- Ca3ZnMg3Si2 (space group P-62m): ML-DFT (r2SCAN) shear modulus 38.2 GPa